## FrLa3Cu11Si4 in Immm
ML-r2SCAN results
ρ(300 K): 45 micro-ohm cm